compound  symmetry  theory  electronic permittivity
ordered Na$_{0.5}$Li$_{0.5}$HfO$_{4}$  C2/m  ML-r2SCAN+U and HSE06  3.14
Co1 Nb1 O6 Sn1  P2$_{1}$2$_{1}$2  ML-r2SCAN and HSE06  5.38
Ba1 Cu3 O5 Sb1  C2  ML-r²SCAN  5.04
Np1 Te2 Zn1  Cm  ML-HSE06  11.0
CsLaGeSe4  P21  ML-HSE06  4.91
CoSi$_{7}$H$_{2}$O$_{6}$·3H$_{2}$O  P1  ML-r²SCAN  2.72
Ga5 O1 P3 Se2  Pmm2  ML-HSE06  7.11
Ba1 Ga2 Ra3 S5 Te2  P4/mbm  ML-HSEsol  5.47
Ca2 Cd2 P2 Se1  R$\bar{3}$m  ML-r2SCANh  7.42
Ba3 Co2 O10 Ta2  P2$_{1}$/c  ML-HSE06  4.30
Cl3 F3 Mg1 Si1  Cmm2  ML-r²SCAN  2.26
Lu2 O5 Sr2  I222  ML-HSE06  3.46